Neural-network predictions for real and hypothetical materials (not calculations):

Calculations on monoclinic Mo5W2Nb5 in C2/m with ML-DFT-r2SCAN yield an estimated Eg of 0.0 eV.
With ML-HSE06+SOC, we obtain for the GaAs/GaAsP (P fraction 0.3125) interface grown on In0.1875Ga0.8125As(110) (remark: this method failed a lab check) a band offset CBM(GaAs0.6875P0.3125) − CBM(GaAs) of 0.1 eV.
With ML-DFT-HSE06, we obtain for amorphous As26Si9Se65 (remark: a learned potential made the glass) an estimated band gap (tail states excluded) of 2.4 eV.
Calculations on tetragonal NdSbOSe2 in P4/nmm with ML-r2SCAN+rVV10 yield a hole effective mass of 0.12 m_0.
With an ML model of a learned potential, we obtain for amorphous SiO2-Sc2O3 (molar ratio 90.7:9.3) a density of 2.4 g cm⁻³.
With ML-DFT-r2SCAN, we obtain for cubic RuLaKH6(110) in F-43m (from the bulk band edges) a VBM depth below vacuum of 4.3 eV.
Calculations on N_O in monoclinic Y2O4 in C2/m with ML-DFT-HSE06 (remark: further charges may be stable) yield an E(0/−1) - E_VBM of 2.8 eV.
With ML-DFT-r2SCAN, we obtain for the (001) surface of Hf2Al6Ge in C2/m an electron work function of 4.3 eV.
Calculations on amorphous Al60Mg27Te13 oxide with an ML model of a learned potential yield a density of 3.3 g cm⁻³.
Calculations on monoclinic Co3V2Ca2Ra4SbO18 in P2_1/c with ML-DFT-HSE06 yield an estimated Eg of 3.1 eV.
With ML-DFT-r2SCAN, we obtain for tetragonal Sn2Ag2La(110) in I4/mmm an E_surf of 0.8 J/m2.
With ML-DFT-r2SCAN, we obtain for orthorhombic Mg3Y6La2N5 in Pmm2 an intrinsic resistivity at 300 K of 47 μΩ cm.